formula  space group  method  lowest plasmon [eV]
Sc3Zn8Ga  R3m, #160  ML-DFT (r2SCAN)  13.3
Ta2Cu6As3  P-62m, #189  ML-DFT (r2SCAN)  18.7
YNi5Ga2  Immm, #71  ML-DFT (r2SCAN)  14.5
RbPtTe  P213, #198  ML-DFT (r2SCAN)  6.2
La2Ag3Au4Ga  P-4m2, #115  ML-DFT (r2SCAN)  10.1
Pu2Ga4Sb2TeSe3  Pmmm, #47  ML-DFT (r2SCAN)  15.7
InGeSi  P-3m1, #164  ML-DFT (r2SCAN)  14.4
YPd4ZnZr2  R-3m, #166  ML-DFT (r2SCAN)  12.1
Bi3Te4  P-3m1, #164  ML-DFT (r2SCAN)  14.2
Ni3IrB4  Pm  ML-DFT (r2SCAN)  22.5
Zr6IrTe2  R-3, #148  ML-DFT (r2SCAN)  17.7
Ag2ZnBi  P4mm, #99  ML-DFT (r2SCAN)  10.3